| Formula | Method | VBM of Cu$_3$TaSe$_4$ relative to MgTe$_2$O$_5$ [eV] |
|---|---|---|
| orthorhombic MgTe$_2$O$_5$(001) with a cubic Cu$_3$TaSe$_4$(100) overlayer, fit 2 | ML-r2SCAN+rVV10 with HSE06 band edges | 0.30 |